Machine-learning estimates, not calculations

ML-estimated r2SCAN+rVV10 run on SrS(100) (Fm-3m)/PbTiO3(110) (Pm-3m) interface finished: ideal work of separation = 0.85 J/m2
ML-estimated r2SCAN+rVV10 run on Pt2Si(112) (I4/mmm)/FePt(001) (P4/mmm) interface finished: ideal work of separation = 4 J/m2
ML-estimated r2SCAN+rVV10 run on interface between Au(001) and rhombohedral MoB2-structured MoB2(01−12) (remark: this method has passed no lab check, and failed one on pairs that react) finished: ideal work of separation = 2.95 J/m2
ML-estimated r2SCAN+rVV10 run on NbAs(001) (I41md)/HgPo(110) (Fm-3m) interface finished: ideal work of separation = 2.62 J/m2
ML-estimated r2SCAN+rVV10 run on Re(10-10) (P63/mmc)/PdTe2(0001) (P-3m1) interface finished: ideal work of separation = 2.32 J/m2
ML-estimated r2SCAN+rVV10 run on ZrRh3(110) (Pm-3m)/Nb3B2(110) (P4/mbm) interface finished: ideal work of separation = 5.05 J/m2
ML-estimated r2SCAN+rVV10 run on FePd(101) (P4/mmm)/Co2FeGa(100) (Fm-3m) interface finished: ideal work of separation = 3.66 J/m2
ML-estimated r2SCAN+rVV10 run on Pm-3m TiRe(110) on Fm-3m Yb(100) finished: ideal work of separation = 2.62 J/m2
ML-estimated r2SCAN+rVV10 run on BaPd(010) (Cmcm)/SrMg2Sb2(10-11) (P-3m1) interface (remark: this method failed a lab check: work of separation) finished: ideal work of separation = 0.8 J/m2
ML-estimated r2SCAN+rVV10 run on NbRh3(100) (Pm-3m)/Zr2Ni(211) (I4/mcm) interface finished: ideal work of separation = 5.05 J/m2
ML-estimated r2SCAN+rVV10 run on HoMg(100) (Pm-3m)/Zr2Si(101) (I4/mcm) interface finished: ideal work of separation = 2.55 J/m2
ML-estimated r2SCAN+rVV10 run on Ibam Ti6Ge5(010) on P-3m1 Nd2O2Se(01-11) (remark: this method failed a lab check: work of separation) finished: ideal work of separation = 1.04 J/m2
ML-estimated r2SCAN+rVV10 run on Pm-3m Ni3Si(100) on Immm RbO(001) (remark: this method failed a lab check: work of separation) finished: ideal work of separation = 0.55 J/m2
ML-estimated r2SCAN+rVV10 run on Co2MnSn(111) (Fm-3m)/Ta(110) (Im-3m) interface finished: ideal work of separation = 4.96 J/m2
ML-estimated r2SCAN+rVV10 run on Pr(0001) (P63/mmc)/Bi2Te3(0001) (R-3m) interface (remark: this method failed a lab check: work of separation) finished: ideal work of separation = 1.58 J/m2
ML-estimated r2SCAN+rVV10 run on interface between Nb(110) and Ta-terminated TaN(10−11) (tungsten carbide type) (remark: this method has passed no lab check, and failed one on pairs that react) finished: ideal work of separation = 4.58 J/m2
ML-estimated r2SCAN+rVV10 run on Cmcm SrSn(111) on Ccce AuSn4(010) finished: ideal work of separation = 1.04 J/m2
ML-estimated r2SCAN+rVV10 run on ScB2(0001) (P6/mmm)/HoRh(111) (Pm-3m) interface finished: ideal work of separation = 4.69 J/m2
ML-estimated r2SCAN+rVV10 run on Pm-3m Ni3Si(100) on Fm-3m PbSe(100) (remark: this method failed a lab check: work of separation) finished: ideal work of separation = 2.19 J/m2
ML-estimated r2SCAN+rVV10 run on F-43m SiC(110) on P42/mnm ZnF2(110) finished: ideal work of separation = 2.27 J/m2
ML-estimated r2SCAN+rVV10 run on Pm-3m ScRh3(110) on P63/mmc Hf(0001) finished: ideal work of separation = 5.86 J/m2
ML-estimated r2SCAN+rVV10 run on Ag2BaSnSe4(001) (I222)/Na2HgO2(110) (I4/mmm) interface finished: ideal work of separation = 0.3 J/m2
ML-estimated r2SCAN+rVV10 run on K2PtCl4(001) (P4/mmm)/Cs2PtCl6(100) (Fm-3m) interface finished: ideal work of separation = 0.53 J/m2
ML-estimated r2SCAN+rVV10 run on R-3 Ba2BiSbO6(10-14) on Pm-3m BaSnO3(110) finished: ideal work of separation = 2.55 J/m2
ML-estimated r2SCAN+rVV10 run on Nb3B4(101) (Immm)/RuSb2(010) (Pnnm) interface (remark: this method failed a lab check: work of separation) finished: ideal work of separation = 2.35 J/m2
ML-estimated r2SCAN+rVV10 run on P4/mmm TiAl(110) on Cmcm YGe(001) finished: ideal work of separation = 2.06 J/m2
ML-estimated r2SCAN+rVV10 run on Ti3Al(0001) (P63/mmc)/SmRh(111) (Pm-3m) interface finished: ideal work of separation = 3.62 J/m2
ML-estimated r2SCAN+rVV10 run on P6/mmm MgB2(0001) on Fm-3m Rh(100) finished: ideal work of separation = 5.47 J/m2
ML-estimated r2SCAN+rVV10 run on YPt3(110) (Pm-3m)/BaWO4(001) (I41/a) interface (remark: this method failed a lab check: work of separation) finished: ideal work of separation = 1.06 J/m2
ML-estimated r2SCAN+rVV10 run on Nb3Au(100) (Pm-3n)/MnIr(112) (P4/mmm) interface finished: ideal work of separation = 4.35 J/m2
ML-estimated r2SCAN+rVV10 run on CaSO4(100) (Cmcm)/K2O(110) (Fm-3m) interface finished: ideal work of separation = 0.78 J/m2
ML-estimated r2SCAN+rVV10 run on Mo3B2(110) (P4/mbm)/IrSi(010) (Pnma) interface finished: ideal work of separation = 4.38 J/m2